Rough figures, taken from calculations and perturbed at random

approximate DFT-HSE06 gives the v_O–N_O center in HZO (HfZrO4) (Pc, no. 7) (ordered alloy) (remark: N_O–v_O(+5) may not be converged; a level of N_O–v_O may be missing) a (3+/5+) charge transition level above the VBM of 1.6 eV.
approximate DFT-HSE06 predicts that the Hf_Ga–Al_Ga center in β-gallium(III) oxide (C2/m, no. 12) has a binding energy Eb (neutral defects, positive = bound) of -0.35 eV.